# Machine-learning estimates (not first-principles results)

[ML-r²SCAN+rVV10] CaLi2Te2 (P-3m1) (remark: without LO-TO splitting): highest zone-center phonon frequency = 327 cm⁻¹
[an ML model of the study of a defect (r²SCAN, against HSE06's band edges)] GeC (No. 186), point defect Al_Ge (remark: further charges may be stable): defect's formation energy in mid-gap, under the growth that favours it = 0.24 eV
[ML-r²SCAN+rVV10] C6H8BaO10Cl2 (No. 2): mean electron effective mass = 7.8 electron masses
[ML-PBEsol + spin-orbit coupling] Zr2Al5Zn3Ga4Au2 (No. 10): resistivity at 300 K = 24.0 μΩ cm
[ML-r²SCAN+rVV10 with HSE06 band edges] Y3AlAs4 (No. 215), point defect As_Y, at the allowed chemical potentials that minimize its formation energy (remark: further charges may be stable): formation energy with Fermi level in mid gap = 1.66 eV
[ML-r2SCAN meta-GGA] TaPt3/Ge(001): interface energy = 0.76 J/m²
[ML-r²SCAN+rVV10] B2S3 (No. 5): hole mass = 1.11 m_e
[ML-HSE06 hybrid DFT] GeSb2O6 (No. 12): predicted band gap = 2.41 eV